Surrogate-model predictions

At the ML-predicted r2SCAN+rVV10 level, P4/mmm SrNb4O6(001) on Pmmn CuTe(001) shows a work per unit area to separate the interface into two free surfaces of 1 J/m2.